Surrogate-model predictions

Formula & Functional & Remark & Work of separation [J/m²] \\
\hline
ZrSi (001) grown on AuZn (110) & estimated r2SCAN+rVV10 & - & 2.57 \\
Be (0001) in contact with Ti-terminated Ti$_{3}$SiC$_{2}$ (0001) (312 MAX type) & estimated r2SCAN+rVV10 & this method has passed no lab check, and failed one on pairs that react & 4.3 \\
I41/amd Mo2N(100) on Fm-3m Al(110) & estimated r2SCAN+rVV10 & - & 2.35 \\
P63/mmc Zr2InN(0001) on R-3m NaLuS2(0001) & estimated r2SCAN+rVV10 & this method failed a lab check: work of separation & 0.54 \\
Pd$_{7}$Se$_{4}$ (010) grown on Zr$_{2}$Se (100) & estimated r2SCAN+rVV10 & - & 2.27 \\
YbHg (100) grown on KI (110) & estimated r2SCAN+rVV10 & this method failed a lab check: work of separation & 0.45 \\
R32 Ni3Se2(10-11) on Pnma SrNbO3(010) & estimated r2SCAN+rVV10 & - & 1.58 \\
Sr$_{3}$Sn$_{2}$O$_{7}$ (100) grown on In$_{4}$Se$_{3}$ (010) & estimated r2SCAN+rVV10 & - & 0.45 \\
hexagonal YSi$_{2}$ (10-10) grown on BiI$_{3}$ (01-12) & estimated r2SCAN+rVV10 & this method failed a lab check: work of separation & 0.46 \\
Hf (0001) in contact with Sn-terminated Ti$_{2}$SnC (0001) (211 MAX type) & estimated r2SCAN+rVV10 & this method has passed no lab check, and failed one on pairs that react & 3.43 \\
TbHg (100) grown on ZrN (100) & estimated r2SCAN+rVV10 & - & 2.3 \\
NbB$_{2}$ (0001) grown on Hf (0001) & estimated r2SCAN+rVV10 & - & 7.86 \\
I4/mcm Ta2B(001) on R3m BaTiO3(11-20) & estimated r2SCAN+rVV10 & this method failed a lab check: work of separation & 2.1 \\
I4/mcm Ni2B(101) on Pna21 MgGeN2(100) & estimated r2SCAN+rVV10 & this method failed a lab check: work of separation & 2.68 \\
RuAl (100) grown on cubic La (100) & estimated r2SCAN+rVV10 & - & 4.43 \\
V$_{2}$GaC (10-10) grown on AgAlO$_{2}$ (10-10) & estimated r2SCAN+rVV10 & this method failed a lab check: work of separation & 1.6 \\
P63/mmc Zr(10-10) on P63/mmc Ti2InN(0001) & estimated r2SCAN+rVV10 & - & 3.86 \\
P4/nmm ZrSiSe(001) on Fd-3m LaNi2(100) & estimated r2SCAN+rVV10 & - & 1.44 \\
LaRu$_{2}$ (110) grown on Hf$_{5}$Si$_{3}$ (10-10) & estimated r2SCAN+rVV10 & - & 5.13 \\
Mo (111) grown on ZnGeO$_{3}$ (0001) & estimated r2SCAN+rVV10 & this method failed a lab check: work of separation & 2.02 \\
TaB$_{2}$ (10-11) grown on NbRu (101) & estimated r2SCAN+rVV10 & - & 4.05 \\
Sr(111) on C(001) (diamond structure) & estimated r2SCAN+rVV10 & this method failed its lab check & 1.99 \\
R-3 Mo3Te4(11-20) on Fm-3m NaCl(100) & estimated r2SCAN+rVV10 & this method failed a lab check: work of separation & 0.16 \\
CoPt (001) grown on ScAl$_{3}$N$_{4}$ (010) [wurtzite (11-20)] & estimated r2SCAN+rVV10 & this method failed a lab check: work of separation & 2.33 \\